Approximate values from a learned model (not simulated directly)

When a-Si₀.₉₂Ta₀.₀₈Ox is calculated with ML-r2SCAN+rVV10 (remark: a learned potential made the glass), the density is 2.63 g/cm³.
We ran ML-r2SCAN+rVV10 on a-NbSbS (atomic ratio Nb:Sb:S = 15:47:38) (remark: a learned potential made the glass) and found that its density is 4.93 g/cm³.
We ran ML-r2SCAN+rVV10 on a-Ta20.4Zr9.6O70.1 (remark: a learned potential made the glass) and found that its density is 7.07 g/cm³.
When a-Nb34.6O22.9N42.5 is calculated with ML-r2SCAN+rVV10 (remark: a learned potential made the glass), the density is 5.08 g/cm³.
When a-Zn24.9In15.7Ca5.5O53.9 is calculated with ML-r2SCAN+rVV10 (remark: a learned potential made the glass), the density is 5.78 g/cm³.
When a-Zr18.5Y17.8O63.7 is calculated with ML-r2SCAN+rVV10 (remark: a learned potential made the glass), the density is 5.35 g/cm³.
When amorphous Zr40B45C15 is calculated with ML-r2SCAN meta-GGA (remark: a learned potential made the glass), the density is 5.86 g/cm³.
We ran ML-r2SCAN+rVV10 on a-Al21.5Si12.6Mg4.2O61.7 (remark: a learned potential made the glass) and found that its density is 2.82 g/cm³.
We ran ML-r2SCAN+rVV10 on a-GaLiSbS (atomic ratio Ga:Li:Sb:S = 25:10:5:60) (remark: a learned potential made the glass) and found that its density is 3.31 g/cm³.
When WZrCrGa amorphous alloy (atomic ratio W:Zr:Cr:Ga = 50:24:18:8) is calculated with ML-r2SCAN meta-GGA (remark: a learned potential made the glass), the density is 12.47 g/cm³.
When a-GeSiTe (atomic ratio Ge:Si:Te = 46:32:22) is calculated with ML-r2SCAN+rVV10 (remark: a learned potential made the glass), the density is 4.62 g/cm³.
We ran ML-r2SCAN+rVV10 on a-GeTeSe (atomic ratio Ge:Te:Se = 25:38:37) (remark: a learned potential made the glass) and found that its density is 4.81 g/cm³.
When amorphous Sn21Se59S20 is calculated with ML-r2SCAN+rVV10 (remark: a learned potential made the glass), the density is 4.24 g/cm³.
We ran ML-r2SCAN+rVV10 on a-Si10.6Zr9.6Ti8.9Al5.1O65.8 (remark: a learned potential made the glass) and found that its density is 3.68 g/cm³.
When a-Hf37Al1.5O32N29.5 is calculated with ML-r2SCAN+rVV10 (remark: a learned potential made the glass), the density is 9.92 g/cm³.
When a-GeSbTe (atomic ratio Ge:Sb:Te = 21:28:51) is calculated with ML-r2SCAN+rVV10 (remark: a learned potential made the glass), the density is 5.74 g/cm³.
We ran ML-r2SCAN+rVV10 on a-BiSeS (atomic ratio Bi:Se:S = 62:28:10) (remark: a learned potential made the glass) and found that its density is 6.99 g/cm³.
When a-In23.7Ga5.6Zn6Sn4.8O59.8 is calculated with ML-r2SCAN+rVV10 (remark: a learned potential made the glass), the density is 6.52 g/cm³.
When FeCoB amorphous alloy (atomic ratio Fe:Co:B = 53:27:20) is calculated with ML-r2SCAN meta-GGA (remark: a learned potential made the glass), the density is 7.68 g/cm³.
When amorphous Al96Ta4 oxynitride with 39% N is calculated with ML-r2SCAN+rVV10 (remark: a learned potential made the glass), the density is 3.47 g/cm³.
We ran ML-r2SCAN meta-GGA on amorphous Co60Al19W13Zr8 (remark: a learned potential made the glass) and found that its density is 9.22 g/cm³.
When amorphous Hf52Zr48 oxynitride with 17% N is calculated with ML-r2SCAN+rVV10 (remark: a learned potential made the glass), the density is 7.73 g/cm³.
When a-InGeSbSe (atomic ratio In:Ge:Sb:Se = 9:32:31:28) is calculated with ML-r2SCAN+rVV10 (remark: a learned potential made the glass), the density is 5.55 g/cm³.
We ran ML-r2SCAN+rVV10 on a-In22.4W6.3Ge3.1Si3.1O65 (remark: a learned potential made the glass) and found that its density is 6.30 g/cm³.